README: all listed values are machine-learned estimates of what the stated method would give and should not be cited as calculations or measurements. Some random noise has been added.

What does surrogate HSE06 give for the binding energy (separated minus paired, all defects neutral) of substitutional Mg and a substitutional Hf atom in adjacent positions in the silicon lattice? 1.5 eV.
Within the surrogate HSE06 approximation, the binding energy (energy released when two neutral defects form a neutral pair) for W occupying one Ge site as a nearest neighbour of the Br-on-Ge substitution in germanium takes the value 1.93 eV.
Based on surrogate HSE06, the defect-pair binding energy for the 1NN complex of Sn at a site normally held by Ge with Cu substituting for Ge in germanium (remark: all defects neutral) is estimated at 0.1 eV.
The binding energy (energy released when two neutral defects form a neutral pair) that surrogate HSE06 assigns to an interstitial vanadium atom and an extra Cl atom between lattice sites in adjacent positions in the silicon lattice is -0.20 eV.
In the case of the nearest-neighbour configuration of one Y atom in place of a host Si atom and Co substituting for Ge in SiGe, the pair binding energy (neutral charge states, negative if unbound) from surrogate HSE06 is 1.84 eV.
If you need the neutral-state binding energy for the 1NN complex of an extra F atom between lattice sites with B on the Ge sublattice in Ge (Fd-3m), surrogate HSE06 gives 0.6 eV.
The surrogate HSE06 data give the binding energy (neutral pair relative to its separate neutral parts, positive if bound) for an interstitial H atom and one F atom in an interstitial position on neighbouring sites in SiGe, ordered as zinc blende (the real alloy is random) as 1.2 eV.
According to surrogate HSE06, the pair binding strength (energy by which the neutral pair lies below its separate neutral constituents) for a complex of the W interstitial and W on the Ge sublattice at nearest-neighbour separation in SiGe (F-43m) equals 1.8 eV.
For interstitial Ru next to Pd substituting for Si in Si (Fd-3m) (remark: all defects neutral), we find the surrogate HSE06 defect-pair binding energy to be 1.9 eV.
The surrogate HSE06 neutral-interstitial binding energy for the defect in Si made by adding a single S interstitial to the vacancy-centred In3V cluster is about 4.9 eV.
The table lists the surrogate HSE06 defect-defect binding energy for Mg on the Si sublattice next to a monovacancy in Si (remark: all defects neutral) as 2.87 eV.
What does surrogate HSE06 give for the pair binding strength (energy by which the neutral pair lies below its separate neutral constituents) of substitutional Sc on the Si site and substitutional B in adjacent positions in the silicon lattice? about 0.96 eV.
The surrogate HSE06 result for the association energy (energy released on pairing, with all species neutral) of the nearest-neighbour configuration of substitutional N on the Si site and one N atom in an interstitial position in SiGe, ordered as zinc blende (the real alloy is random) is 1.5 eV.
Evaluating the neutral-interstitial binding energy for a monovacancy with two Zn substituted in its first shell in Si with an extra S atom between lattice sites attached with surrogate HSE06 gives about 5.4 eV.
